# Estimates from a network trained on simulations for known or invented materials

Formula & Space group & Functional & Predicted band gap [eV] \\
\hline
orthorhombic LaHf4Se8 & F222, No. 22 & ML-HSE06 & 0.0 \\